Properties predicted by machine learning for materials that may not exist (not calculations)

Task: estimate the ML-r2SCAN+rVV10 with HSE06 band edges result for Fm-3m ScSb(100) on Ia-3 Gd2O3(110) (remark: this method failed a lab check; 4f levels left out).
Answer: electron injection barrier 1.6 eV